Estimated by a model fitted to DFT

ML-estimated DFT-HSE06 run on zinc blende SiGe, Pt-vacancy pair (Pt_{Si}–V_{Si}), long-range-ordered alloy finished: binding energy for (Pt_{Si}-V_{Si})[1-] from Pt_{Si}[0] + V_{Si}[1-] (positive means attraction) = 0.72 eV
ML-predicted DFT-HSE06 run on ZB GaAs, In-Cl pair (In_{Ga}–Clᵢ) finished: binding energy for p-type limit, EF = Ev (positive means attraction) = 0.08 eV